However they are worded, all statements below give machine-learned estimates of the named method's results, not calculations or measurements. Some random noise has been added.

We consider substitutional Se on the O site next to substitutional Pd on the Si site (SeO–PdSi) in alpha-quartz SiO2, for which the surrogate HSE06 hybrid DFT binding energy (positive if they attract) (between neutral defects) is 2.9 eV.
Method: surrogate r²SCAN+rVV10; property: work of separation (relaxed separated slabs minus the joined interface, per unit area, with the impurity on its preferred side); structure: Cu(111) on Al₂O₃(0001) (corundum type) with 1.2e15 atoms/cm² of B where the two meet (remark: this method failed a lab check: a work of adhesion's change between two substrates); value: 1.18 J/m2.
Surrogate HSE06 hybrid DFT puts the binding energy (positive if they attract) (between neutral defects) for the Hf-Zn pair (Hf_{Si}–Zn_{i}) in 4H-silicon carbide at 0.68 eV.
For the As_Si substitutional defect at the interface that Si(111) forms with Nb₃In (relaxed from COD 1538629) (remark: an idealized interface), surrogate r2SCAN meta-GGA gives the minimum segregation energy (interface minus semiconductor interior, at the most favourable site) as -1.1 eV.
Surrogate r2SCAN meta-GGA | the Al interstitial where NiSi₂ (fluorite type) meets Ge(110) (remark: an idealized interface) | interface segregation energy (lowest-energy interface site minus semiconductor bulk site) | -2.07 eV
Next is an interstitial Co atom added to a vacancy with four Mg on neighbouring lattice sites in Si, where surrogate HSE06 hybrid DFT puts the incremental binding energy (separate cluster and interstitial minus the combined complex, all neutral) at about 2.3 eV.
System: a pair made of a hydrogen interstitial and a platinum interstitial in zinc-blende SiGe (F-43m, compositionally ordered alloy); functional: surrogate HSE06 hybrid DFT; binding energy E_b for neutral defects (energy cost of separating the pair): 1.45 eV.
When the iron-niobium pair (Fe_Ge–Nb_Ge) in zinc-blende SiGe (F-43m, ordered alloy) is treated with surrogate HSE06 hybrid DFT, the E_bind (energy released on pairing) for neutral defects is about 1.9 eV.
With exchange and correlation described by surrogate r²SCAN+rVV10, the relaxed work of separation (impurity left on the energetically preferred surface) for La(111) on Ti-ended aluminium diboride-type TiB₂(0001) with H at an areal density of 7.4 nm^-2 between them (remark: this method has passed no lab check, and failed one on pairs that react) is about 2.1 J/m2.
Within surrogate HSE06 hybrid DFT, the binding energy for neutral pair from neutral constituents (energy released on pairing) for a vacancy–Mn defect pair (V_Mg–Mn_i) in magnesium oxide (Fm-3m) comes to 10.8 eV.
Based on surrogate r2SCAN meta-GGA, the segregation energy (final minus initial energy as the dopant leaves the semiconductor interior for the best interface site) for an interstitial N atom at the interface that Si(111) forms with Cr (bcc) (remark: an idealized interface) is estimated at about -1.91 eV.
The short answer is that the surrogate r2SCAN meta-GGA segregation energy (best interface site versus semiconductor bulk, negative values favour pile-up) for Na at an interstitial site at the interface of HfOs on Si(110) (remark: an idealized interface) is about -1.0 eV.
In the surrogate HSE06 hybrid DFT description of Ag on Ge's site next to Cr on Si's site in zinc-blende SiGe (F-43m, an ordered alloy), the complex binding energy (neutral defects, energy cost of separating the pair) is 0.1 eV.
When Zn on Si's site next to interstitial N in diamond cubic Si (Fd-3m) is treated with surrogate HSE06 hybrid DFT, the complex binding energy (positive = bound) for neutral defects is 1.69 eV.
Q: What is the surrogate r2SCAN meta-GGA interfacial segregation energy for CaSi on Ge(001) with an extra Cr atom between lattice sites at the interface (remark: an idealized interface)? A: -2.0 eV.
For a single B atom replacing Si at the interface of SiGe₃(001) with an overlayer of a-SiO₂ (remark: an idealized interface; a learned potential made the glass), we find the surrogate r2SCAN meta-GGA segregation energy (energy change on moving the dopant from inside the semiconductor to its most stable interface site) to be -0.4 eV.
As for diamond-cubic germanium containing interstitial Hf attached to the vacancy-dopant cluster MgV, the interstitial binding energy (relative to the existing neutral cluster and a distant neutral interstitial, positive if bound) with surrogate HSE06 hybrid DFT comes out at 2.8 eV.
Surrogate r2SCAN meta-GGA | the Be(0001)/B-ended aluminium diboride-type NbB₂(0001) interface after the addition of 1.2e15 atoms/cm² of Al (remark: not checked against measurements) | relaxed separation work (lower of the values for leaving the impurity on the film or on the substrate) | 2.5 J/m2
